# Output of a DFT surrogate for known or invented materials (not calculations)

We ran ML-r²SCAN+rVV10 with HSE06 band edges on Ti(0001) on Ta2O5(100) (B-type pentoxide structure) and found that its electron barrier is 0.77 eV.
We ran ML-r²SCAN+rVV10 with HSE06 band edges on a film of CoAl(110) on SrSnO₃(001) and found that its electron barrier is 0.04 eV.
We ran ML-r²SCAN+rVV10 with HSE06 band edges on Cr(110) on BeO(11−20) (wurtzite structure) and found that its electron barrier is 4.85 eV.
When a film of La(111) on SrF₂(111) is calculated with ML-r²SCAN+rVV10 with HSE06 band edges, the electron barrier is 1.75 eV.
We ran ML-r²SCAN+rVV10 with HSE06 band edges on a film of Cr(110) on Y₂Si₂O₇(111) and found that its electron barrier is 1.94 eV.
We ran ML-r²SCAN+rVV10 with HSE06 band edges on a film of Cd(0001) on ZnGa₂O₄(001) and found that its electron barrier is 0.75 eV.
When Rh(001) on Li3PO4(010) (lithiophosphate structure) is calculated with ML-r²SCAN+rVV10 with HSE06 band edges, the electron barrier is 4.42 eV.
When a film of K(110) on YOF(0001) is calculated with ML-r²SCAN+rVV10 with HSE06 band edges, the electron barrier is 0.96 eV.
We ran ML-r²SCAN+rVV10 with HSE06 band edges on a film of Ti(0001) on SrO(110) and found that its electron barrier is 0.53 eV.
When a film of Pb(111) on Li₂SiO₃(100) is calculated with ML-r²SCAN+rVV10 with HSE06 band edges, the electron barrier is 3.55 eV.
We ran ML-r²SCAN+rVV10 with HSE06 band edges on a film of Cr(110) on B₂O₃(011̄1) and found that its electron barrier is 3.23 eV.
We ran ML-r²SCAN+rVV10 with HSE06 band edges on a film of Cu₃Au(111) on YAlO₃(001) and found that its electron barrier is 3.69 eV.
We ran ML-r²SCAN+rVV10 with HSE06 band edges on a film of Ag(001) on InTaO₄(1̄11) and found that its electron barrier is 2.05 eV.
When a film of Pd(001) on CdF₂(111) is calculated with ML-r²SCAN+rVV10 with HSE06 band edges, the electron barrier is 0.91 eV.
We ran ML-r²SCAN+rVV10 with HSE06 band edges on Rh(001) on PbF2(111) (fluorite structure) and found that its electron barrier is 2.75 eV.
When a film of Pd(111) on BaO-ended BaTiO₃(001) is calculated with ML-r²SCAN+rVV10 with HSE06 band edges, the electron barrier is 2.38 eV.
We ran ML-r²SCAN+rVV10 with HSE06 band edges on a film of Ru(0001) on Li₂SiO₃(100) and found that its electron barrier is 3.27 eV.
When a film of Pb(111) on Ca-ended CaZrO₃(010) is calculated with ML-r²SCAN+rVV10 with HSE06 band edges, the electron barrier is 2.19 eV.
When a film of NiAl(110) on BiOCl(001) is calculated with ML-r²SCAN+rVV10 with HSE06 band edges, the electron barrier is 0.31 eV.
We ran ML-r²SCAN+rVV10 with HSE06 band edges on CuZn(110) on MgWO4(−111) (wolframite structure) and found that its electron barrier is 0.72 eV.
When a film of V(110) on YAlO₃(100) is calculated with ML-r²SCAN+rVV10 with HSE06 band edges, the electron barrier is 2.53 eV.
We ran ML-r²SCAN+rVV10 with HSE06 band edges on a film of Ni(111) on LiCl(110) and found that its electron barrier is 3.70 eV.
We ran ML-r²SCAN+rVV10 with HSE06 band edges on a film of Ni(111) on Li₂O(110) and found that its electron barrier is 3.62 eV.
We ran ML-r²SCAN+rVV10 with HSE06 band edges on a film of Sc(0001) on InTaO₄(010) and found that its electron barrier is 1.04 eV.
When Pb(111) on ZnAl2O4(001) (spinel structure) is calculated with ML-r²SCAN+rVV10 with HSE06 band edges, the electron barrier is 2.32 eV.
When a film of Ni(001) on 4H-structured SiC(101̄0) is calculated with ML-r²SCAN+rVV10 with HSE06 band edges, the electron barrier is 1.78 eV.
When Pt(111) on SnO2(101) (rutile structure) is calculated with ML-r²SCAN+rVV10 with HSE06 band edges, the electron barrier is 0.47 eV.
We ran ML-r²SCAN+rVV10 with HSE06 band edges on a film of Au(111) on YPO₄(100) and found that its electron barrier is 4.29 eV.
We ran ML-r²SCAN+rVV10 with HSE06 band edges on a film of Ta(110) on CaWO₄(001) and found that its electron barrier is 1.18 eV.
We ran ML-r²SCAN+rVV10 with HSE06 band edges on a film of Zr(0001) on MgWO₄(010) and found that its electron barrier is 0.55 eV.
When a film of Ir(001) on Bi₂O₃(010) is calculated with ML-r²SCAN+rVV10 with HSE06 band edges, the electron barrier is 1.52 eV.